Machine-learning estimates, not calculations

With ML-r2SCAN+rVV10, we obtain for Gd$_{2}$BiO$_{2}$ (103) (I4/mmm) covered by Nb (100) (Im$\bar{3}$m) a work of separation of 2.73 J/m².

With ML-r2SCAN+rVV10, we obtain for TaRu (101) (P4/mmm) covered by Tb (10$\bar{1}$1) (P6$_{3}$/mmc) a work of separation of 3.25 J/m².